a Ti₃Ga contact on InAs(110) was studied in ML-r²SCAN, where its specific interfacial energy equals 0.07 J/m2.
Within ML-r²SCAN, Mg2Cu on Ge(110) is found to have a specific interfacial energy of 0.46 J/m2.
NbH2 on Si(001) was studied in ML-r²SCAN, where its specific interfacial energy equals 1.11 J/m2.
an Ag₃Sb contact on InAlP₂(001) was studied in ML-r²SCAN, where its specific interfacial energy equals 0.60 J/m2.
a ZrW₂ contact on GaSb(110) was studied in ML-r²SCAN, where its specific interfacial energy equals 0.51 J/m2.
Within ML-r²SCAN, a CrB contact on ZnO(0001̄) is found to have a specific interfacial energy of 1.24 J/m2.
Within ML-r²SCAN, a PdCu contact on BP(001) is found to have a specific interfacial energy of 0.63 J/m2.
a PtSn₂ contact on Si(110) was studied in ML-r²SCAN, where its specific interfacial energy equals 0.62 J/m2.